crystal & symmetry & theory & electron effective mass m* [m0] \\
\hline
RbSiS$_{3}$ & P-1 & ML-r²SCAN+rVV10 & 1.2 \\
ordered Cs$_{2}$Na$_{3}$Al$_{0.25}$Ga$_{0.75}$O$_{4}$ & P31c & ML-DFT (r2SCAN) & 0.4 \\
Cs₅CeAg₄Os₃Cl₂₄ & R3̄m, rhombohedral & ML-r²SCAN+U+rVV10 & 16 \\
magnesium indium sulfide & Imma & ML-DFT (r2SCAN) & 0.18 \\
CaMnSe$_{2}$ & P3m1 & ML-r²SCAN+rVV10 & 1.2 \\
Tl$_{2}$NbO$_{2}$F$_{4}$ & I4/mmm & ML-DFT (r2SCAN) & 1.4 \\
ZnSi$_{2}$PN$_{5}$ & Cm & ML-DFT (r2SCAN) & 0.6 \\
Ba$_{7}$Sn(ScO$_{3}$)$_{6}$ & R-3 & ML-DFT (r2SCAN) & 1.6 \\